Crystal & Theory & Remark & Formation energy [eV/atom] \\
\hline
a-SiC (atomic ratio Si:C = 91:9, 2.224 g/cm3) & ML-r²SCAN+rVV10 & a learned potential made the glass & 0.31 \\
Fe–Hf–B metallic glass (73 at.% Fe, 12 at.% Hf and 15 at.% B) & ML-DFT (r2SCAN) & a learned potential made the glass & 0.01 \\